formula  method  remark  result
Hf$_{0.6}$Ti$_{0.4}$O$_{2}$/4H-SiC  ML-r2SCAN with hybrid band edges  a learned potential made the glass; this method failed a lab check  CBO (Hf$_{0.6}$Ti$_{0.4}$O$_{2}$ relative to 4H-SiC) 0.11 eV
amorphous Ta0.6Y0.4O2.1 on SiGe3  ML-r2SCAN with hybrid band edges  a learned potential made the glass; this method failed a lab check  CBO (Ta$_{0.6}$Y$_{0.4}$O$_{2.1}$ relative to SiGe$_{3}$) 1.75 eV
In$_{2}$O$_{3}$/monolayer MoS$_{2}$  ML-r2SCAN with hybrid band edges  a learned potential made the glass; this method failed a lab check  CBO (In$_{2}$O$_{3}$ relative to MoS$_{2}$) -0.93 eV
Zr$_{0.9}$P$_{0.1}$O$_{2.05}$/4H-SiC  ML-r2SCAN with hybrid band edges  a learned potential made the glass; this method failed a lab check  CBO (Zr$_{0.9}$P$_{0.1}$O$_{2.05}$ relative to 4H-SiC) 0.58 eV